Estimates, from a fitted model

For each compound: ML-estimated bulk modulus [GPa]; ML-estimated highest zone-centre phonon frequency [cm-1]; ML-estimated room-temperature thermal conductivity [W/(cm K)]
CsCdZn2F5.25Br1.75: 40 518 0.010
Ca2TiO4: 140 693 0.033
ZnN<sub>2</sub>: 80 1683 0.074
Sn<sub>0.06</sub>Pb<sub>0.94</sub>: 42 85.7 0.18
CdBr: 21 184 0.011
Au<sub>7</sub>Fe: 150 164 0.35
Er<sub>3</sub>YbLa<sub>4</sub>S<sub>12</sub>: 77 337 0.012
AlCu<sub>2</sub>Ca<sub>2</sub>F<sub>11</sub>: 70 666 0.020
As2S1.32O1.68: 15 678 0.022
ZnAu<sub>2</sub>C<sub>3.6</sub>In<sub>0.4</sub>N<sub>4</sub>: 20 2187 0.021
CeSBr: 49 272 0.012
Al<sub>12</sub>Eu: 70 357 0.27
BiCa<sub>4</sub>AsSe<sub>2</sub>Br<sub>4</sub>: 29 268 0.0066
H4Ir2S: 90 1935 0.10
Cr<sub>2</sub>Mn<sub>4</sub>O<sub>9</sub>: 170 717 0.043
Al<sub>8</sub>La<sub>2</sub>O<sub>15</sub>: 140 921 0.039